Machine-learning estimates, not calculations

Pmmn Ag3Sn(001) on P63/mmc Hf3Al3C5(0001) by ML-predicted r2SCAN+rVV10 => work of separation 2.24 J/m²
Al(110)/TiSi2(001) (Fddd) junction by ML-predicted r2SCAN+rVV10 => work of separation 2.32 J/m²
TaN(10-10) (P-6m2)/RbAgO(110) junction by ML-predicted r2SCAN+rVV10 (remark: this method failed a lab check: work of separation) => work of separation 0.49 J/m²
Fm-3m LaMg3(100) on Pnna GeAsSe(001) by ML-predicted r2SCAN+rVV10 (remark: this method failed a lab check: work of separation) => work of separation 1.96 J/m²